Formula	Method	Interface dipole potential [eV]
Pn-3m Cu2O (110)/Fm-3m SrTe (100) junction	ML-r2SCAN+rVV10	0.49
Cmcm KCuO2 (110)/I4_1/amd ThSiO4 (100) junction	ML-r2SCAN+rVV10	-2.53
Immm K2PtS2(011) on Fm-3m MgO(100)	ML-r2SCAN+rVV10	-0.72
Pm-3m LuMg(111) on P63/mmc Na3P(0001), fit 2	ML-r2SCAN+rVV10	1.49
P6_3/mmc C (0001)/Pm-3m CsPbBr3 (100) junction	ML-r2SCAN+rVV10	-0.22
P4_2/mnm SnO2 (110)/I-42d CuInSe2 (101) junction, lattice match 2	ML-r2SCAN+rVV10	0.78
Pnnm CuSe2 (101)/R-3m NaInSe2 (10-14) junction	ML-r2SCAN+rVV10	0.31
R-3m RbLaO2 (0001)/F-43m BN (100) junction	ML-r2SCAN+rVV10	-2.00
R-3 ZnPdF6 (01-12)/P-42_1m AgYTe2 (001) junction	ML-r2SCAN+rVV10	3.11
P6_3/mmc NbSe2 (0001)/C2/m Al2O3 (100) junction	ML-r2SCAN+rVV10	0.02
R-3m Sb (0001)/I4_1/amd TbPO4 (110) junction	ML-r2SCAN+rVV10	-0.14
I4/mmm Sr4As2O (001)/F-43m GaAs (110) junction, lattice match 2	ML-r2SCAN+rVV10	-1.43
I-43d Th3Sb4 (110)/I-42d CuBS2 (110) junction	ML-r2SCAN+rVV10	-0.41
P6_3cm GdInO3 (10-10)/I222 Ag2BaSnS4 (001) junction	ML-r2SCAN+rVV10	-0.93
Fd-3m Lu2Ti2O7 (100)/Fd-3m C (100) junction	ML-r2SCAN+rVV10	-1.16
P63/mmc Ti2AlC(0001) on I-42d CuInS2(110), fit 2	ML-r2SCAN+rVV10	0.15
P4_2/mnm FeF2 (001)/I-42m Cu2ZnGeSe4 (001) junction	ML-r2SCAN+rVV10	-0.43
Fd-3m HfW2 (100)/I-42d CuGaS2 (101) junction, lattice match 2	ML-r2SCAN+rVV10	-0.81
P-3m1 PtTe2 (0001)/F-43m AlAs (100) junction	ML-r2SCAN+rVV10	-0.65
Fm-3m Co2MnSi(110) on I-42d CdSnP2(101)	ML-r2SCAN+rVV10	0.29
Fm-3m YN (100)/P2/c ScNbO4 (010) junction	ML-r2SCAN+rVV10	-1.12
Fm-3m HgF2 (110)/Pnma SrY2O4 (001) junction	ML-r2SCAN+rVV10	0.54
R-3m RbLaO2 (0001)/P-42_1m BaSe3 (100) junction	ML-r2SCAN+rVV10	-2.78
R-3m NaHoS2 (0001)/Pnma LaYO3 (100) junction	ML-r2SCAN+rVV10	-1.44